These calculated values have been blurred a little, so none is exact

approximate HSE06 hybrid DFT gives Ca on Hf's site next to La on Hf's site in monoclinic HfO2 (P21/c) (remark: the host may rearrange around Ca_Hf–La_Hf(0); the host may rearrange around Ca_Hf–La_Hf(-1)) a transition level ε(0/−1) measured from the VBM of 0.61 eV.